These calculated values have been blurred a little, so none is exact.

Property: E_m (3D, upper bound); system: migration of the Ge_{Ga}–V_{Ga} pair in gallia (C2/m, β-phase, -2 charge state); approximate r2SCAN value: about 3.3 eV.
The approximate r2SCAN data give the E_m (3D, upper bound) for migration of the Ti_{Zn}–V_{Zn} pair in zinc monoxide (P63mc, wurtzite, neutral) as 1.8 eV.
With exchange and correlation described by approximate r2SCAN, the E_m (3D, upper bound) for Ga migration by the vacancy mechanism in SiC (P63mc, 4H, on Si's site, paired with a vacancy of Si, charge -2, unpaired electrons: 3) (remark: The lowest form has the vacancy as far from the guest as the definition allows, so they may repel, and be kept together only by the definition; At the lowest form or the saddle a carrier is only weakly bound, and spreads over much of the supercell; If the spin changes on the way, to 1 unpaired electrons, the barrier in r2SCAN could be as low as 3.64 eV; If the spin changes on the way, to 1 unpaired electrons, the barrier in HSE06 could be as low as 3.52 eV) is 5.2 eV.
The E_m (3D, upper bound) for Be_{i} migration in lanthanum(III) oxide (P-3m1, hexagonal, +2 charge state) (remark: The lowest form's or the saddle's largest moves, in the smaller cell and then in HSE06, add up to over 0.8 Å, so HSE06's value is less sure), according to approximate r2SCAN, is 1.53 eV.
This section concerns S migration by the interstitial mechanism in YOF (R-3m, rhombohedral, charge +2) (remark: In r2SCAN a form with the displaced host atom further from the guest, or the host further rearranged, lies up to 0.6 eV below the lowest compact form; In r2SCAN the search met a form with two or more host atoms on other elements' sites, 2.3 eV under the path's top), whose E_m (3D, upper bound) in approximate r2SCAN is 3.06 eV.
When Ga_{i} migration in lithium metatantalate (R3c, rhombohedral, +3 charge state) is treated with approximate r2SCAN, the E_m (3D, upper bound) is about 2.85 eV.
The entry for La migration by the vacancy mechanism in ZrO2 (P21/c, monoclinic, on Zr's site, paired with a vacancy of Zr, charge -5) records the approximate r2SCAN upper-bound estimate of the (1 0 0) in-plane migration energy barrier as 3.5 eV.
The approximate r2SCAN functional places the E_m (3D, upper bound) for B_{i} migration in carborundum (P63mc, 4H, +1 charge state) at 0.93 eV.
Density functional theory with approximate r2SCAN puts the E_m (3D, upper bound) for Mg migration by the vacancy mechanism in ZrO2 (P21/c, monoclinic, on Zr's site, paired with a vacancy of Zr, charge -6) (remark: The guest and the vacancy have formal charges of one sign, so they may repel, and be kept together only by the definition) at about 2.67 eV.
Our approximate r2SCAN estimate of the upper-bound estimate of the (0 0 1) in-plane migration energy barrier for Ge migration by the interstitial mechanism in InGaZnO4 (P2/m, ordered crystalline, charge +2) is 1.4 eV.
System: Ru migration by the interstitial mechanism in SnO2 (P42/mnm, rutile, charge +3, unpaired electrons: 1) (remark: r2SCAN's barrier changed by -0.32 eV from the smaller supercell to the larger, so it may not be converged in the cell's size; If the spin changes on the way, to 3 unpaired electrons, the barrier in r2SCAN could be as low as 1.95 eV; If the spin changes on the way, to 3 unpaired electrons, the barrier in HSE06 could be as low as 2.03 eV); functional: approximate r2SCAN; E_m (3D, upper bound): 2.50 eV.
In the approximate r2SCAN description of F_{i} migration in carborundum (P63mc, 4H, +1 charge state), the E_m (3D, upper bound) is about 1.85 eV.
The E_m (3D, upper bound) obtained with approximate r2SCAN for S_{i} migration in hafnium zirconate (Pc, ordered ferroelectric, -2 charge state) (remark: In r2SCAN a form with the displaced host atom further from the guest, or the host further rearranged, lies up to 0.2 eV below the lowest compact form) is about 2.4 eV.
Approximate r2SCAN predicts the E_m (3D, upper bound) for H_{i} migration in titanium(IV) oxide (P42/mnm, rutile, +1 charge state) (remark: The test that the top is a first-order saddle didn't settle) to be 0.9 eV.
